Calculated results with some random noise added

Formula	System	Method	Remark	Result
wurtzite AlN	Zn on the Al sublattice paired with Zn occupying one Al site at nearest-neighbour distance	approximate HSE06	-	binding energy (attraction positive) for Zn_Al(0) + Zn_Al(+1) → Zn_Al–Zn_Al(+1) 0.34 eV
α-quartz SiO2	zirconium atom occupying a silicon site beside magnesium at a silicon site	approximate HSE06	Mg_Si–Zr_Si(0) has rearranged away from the named sites; the host may rearrange around Mg_Si–Zr_Si(0); the host may rearrange around Mg_Si(0)	pair binding energy (Mg_Si(0) + Zr_Si(0) → Mg_Si–Zr_Si(0)) 2.14 eV
3C-SiC	complex of C replacing a Si atom and a missing Si atom	approximate HSE06	C_Si–v_Si(+1) can rearrange into a lower defect; C_Si–v_Si can rearrange into a lower defect; v_Si(+1) can rearrange into a lower defect; v_Si can rearrange into a lower defect	pair binding energy at total charge +1 0.96 eV
cuprite Cu2O	Mg_Cu-V_O complex	approximate HSE06	Mg_Cu–v_O(0) has rearranged away from the named sites	binding energy of the neutral pair 0.18 eV